Crystal & Space group & Case & Theory & Formation enthalpy [eV] \\
\hline
Ba5Ca5Si2Ge2N12 & C2/m & neutral Ba vacancy, Ba-rich & ML-r2SCAN & 4.44 \\
Mg2SiS4 & I-42m, No. 121 & V_S[0] defect, S-rich & ML-r2SCAN & 3.32 \\
Dy2Ti2O7 & C2/m, No. 12 & V_Ti[0] defect, Ti-rich & ML-r2SCAN & 14.23 \\
RbY2AgTe4 & Cmcm, No. 63 & V_Te[0] defect, Te-rich & ML-r²SCAN+rVV10 & 2.57 \\
Hf2N2Se & Immm & neutral N vacancy, N-rich & ML-r2SCAN & 4.35 \\
AuAgMgHgSe4 & I-4, No. 82 & V_Au[0] defect, Au-rich & ML-r2SCAN & 1.23 \\
Sr3Rh2O & Pnma, No. 62 & V_Rh[0] defect, Rh-rich & ML-r2SCAN & 0.49 \\
In3AlP4 & I-42m, No. 121 & V_Al[0] defect, Al-rich & ML-r²SCAN+rVV10 & 5.29 \\
Zr3Ta4Ti2BiN7 & Cmmm, No. 65 & V_Ti[0] defect, Ti-rich & ML-r²SCAN+rVV10 & 2.73 \\
LaGaSn2 & P-1 & neutral Ga vacancy, Ga-rich & ML-r2SCAN & 0.64 \\
VTa3N4 & I4/mmm, No. 139 & v_N[0] defect, N-rich & ML-r2SCAN & 1.31 \\
BaAs2 & P21/m, No. 11 & V_As[0] defect, As-rich & ML-r²SCAN+rVV10 & 0.90 \\
Hf5ZrGe6 & C2/m, No. 12 & V_Ge[0] defect, Ge-rich & ML-r2SCAN & 2.11 \\
Al3CrO6 & Pc & neutral O vacancy, O-rich & ML-r2SCAN & 6.22 \\
ZrTiMnCoPb4O12 & P-1, No. 2 & V_O[0] defect, O-rich & ML-r2SCAN & 2.06 \\
Sr2ScAlO5 & Cmc21, No. 36 & V_O[0] defect, O-rich & ML-r²SCANh & 6.69 \\